Neural-network predictions for real and hypothetical materials

When CuZn3SbF5 (Amm2) is calculated with ML-r2SCAN+rVV10, the formation energy is -1.83 eV per atom.
When chalcopyrite BeSiP$_{2}$ is calculated with ML-r2SCAN, the formation energy is -0.45 eV per atom.
We ran ML-r2SCAN on SrNa$_{2}$SiO$_{4}$ (Pmn2$_{1}$) and found that its formation energy is -2.71 eV per atom.
We ran ML-r2SCAN on Hf$_{7}$Mg$_{5}$Zr$_{8}$B$_{13}$Os$_{3}$ (P$\bar{4}$) and found that its formation energy is -0.65 eV per atom.
When CoAg$_{2}$F$_{6}$ (P2$_{1}$/c) is calculated with ML-r2SCAN+U, the formation energy is -1.63 eV per atom.
When Ba3NaPu2Te4Pd2O4 (P4/nmm) is calculated with ML-r2SCAN, the formation energy is -2.20 eV per atom.
When Pd$_{3}$CuGaTi$_{8}$Sc (R$\bar{3}$m) is calculated with ML-r2SCAN, the formation energy is -0.36 eV per atom.
When RbVCl6 (C2/m) is calculated with ML-r2SCAN+rVV10, the formation energy is -1.55 eV per atom.
We ran ML-r2SCAN on MgLa$_{2}$Sr (P4mm) and found that its formation energy is 0.00 eV per atom.
When C7H15B10CoS2 (P-1) is calculated with ML-r2SCAN+rVV10, the formation energy is -0.08 eV per atom.
When TlZnP3O9 (Pbcm) is calculated with ML-r2SCAN, the formation energy is -2.16 eV per atom.
We ran ML-r2SCAN on Y$_{4}$SiN$_{4}$ (P4/nmm) and found that its formation energy is -1.68 eV per atom.
We ran ML-r2SCAN+U on Ba2MnWO6 (Fm-3m, cubic) and found that its formation energy is -2.81 eV per atom.
We ran ML-r2SCAN on Cr$_{4}$CuAgSe$_{8}$ (F$\bar{4}$3m) and found that its formation energy is -0.67 eV per atom.
We ran ML-HSE06+D3 on Y$_{2}$SeO$_{2}$ (R$\bar{3}$m) and found that its formation energy is -3.31 eV per atom.
When Ce$_{4}$Ba$_{3}$RaAs$_{8}$ (R$\bar{3}$m) is calculated with ML-r2SCAN+rVV10, the formation energy is -1.46 eV per atom.
When In$_{5}$RbS$_{8}$ (P4$_{2}$/nmc) is calculated with ML-HSE06+D3, the formation energy is -0.80 eV per atom.
When Co$_{14}$Ta$_{9}$Ge$_{2}$Sb$_{21}$ (I$\bar{4}$m2) is calculated with ML-r2SCAN, the formation energy is -0.12 eV per atom.
We ran ML-r2SCAN on double perovskite TaLa$_{2}$LiO$_{6}$ and found that its formation energy is -3.41 eV per atom.
When MoGa3 (P42/mnm) is calculated with ML-r2SCAN, the formation energy is -0.16 eV per atom.
When Ir$_{2}$MgS$_{4}$ (Fd$\bar{3}$m) is calculated with ML-r2SCAN, the formation energy is -0.78 eV per atom.
We ran ML-r2SCAN+rVV10 on Ta$_{2}$S$_{5}$ (C2/c) and found that its formation energy is -1.05 eV per atom.
When Zn$_{4}$TaZr$_{5}$ (P4/mmm) is calculated with ML-r2SCAN, the formation energy is -0.20 eV per atom.
We ran ML-r2SCAN on Rh$_{4}$NiLa$_{2}$Ge$_{3}$ (P$\bar{4}$m2) and found that its formation energy is -0.82 eV per atom.
We ran ML-r2SCAN on Sb$_{8}$As$_{8}$O$_{41}$ (C2) and found that its formation energy is -1.32 eV per atom.
We ran ML-r2SCAN on AlGa$_{2}$La (C2/m) and found that its formation energy is -0.63 eV per atom.
We ran ML-r2SCAN+rVV10 on FePd$_{3}$Cs$_{2}$Te$_{6}$ (R$\bar{3}$m) and found that its formation energy is -0.55 eV per atom.
We ran ML-r2SCAN on PtCoMnNb (Pmmm) and found that its formation energy is -0.34 eV per atom.
When MoWSc$_{2}$C$_{3}$ (Cm) is calculated with ML-r2SCAN, the formation energy is -0.49 eV per atom.
When BiRh$_{2}$Ge (Pmmn) is calculated with ML-r2SCAN, the formation energy is -0.38 eV per atom.
We ran ML-r2SCAN on TaZr2Si2 (Immm) and found that its formation energy is -0.79 eV per atom.
We ran ML-r2SCAN on Au$_{9}$Ti$_{2}$Pt (P4/mmm) and found that its formation energy is -0.21 eV per atom.